single-layer SnSe in contact with Cu(110) was studied in ML-r²SCAN+rVV10 with HSE06 band edges (remark: this method failed a lab check), where its n-type Schottky barrier height equals 0.6 eV.
Within ML-DFT (r2SCAN), TiP2TeSe5 in Cc is found to have a G-modulus of 9 GPa.
Ho<sub>2</sub>La<sub>2</sub>Na<sub>2</sub>O<sub>10</sub>Te in P2<sub>1</sub>/c was studied in ML-hybrid DFT (HSE06) (remark: 4f levels left out), where its estimated energy band gap equals 5.1 eV.
monolayer α-In2Se3 (tetrahedral In down) on Ca2N was studied in ML-r²SCAN+rVV10 with HSE06 band edges (remark: this method failed a lab check), where its n-type Schottky barrier height equals 0.3 eV.
Within ML-DFT (r2SCAN), a single silicon impurity atom in Sn in P6<sub>3</sub>/mmc is found to have a ΔH<sub>sol</sub> (elemental solute reference) of 0.9 eV.
Within ML-DFT (r2SCAN), Au<sub>5</sub>Rh<sub>8</sub>SnTi<sub>12</sub>V<sub>2</sub> in P222<sub>1</sub> is found to have a bulk modulus of 177 GPa.
Within ML-r²SCAN+rVV10 with HSE06 band edges, Ru(0001) on YAlO3(001) (orthorhombic perovskite structure) is found to have an n-type Schottky barrier height of 3.5 eV.
Within ML-DFT (r2SCAN), Nd2Gd3Al3Te4O20 in P-31c (remark: 4f levels left out) is found to have an estimated energy band gap of 3.0 eV.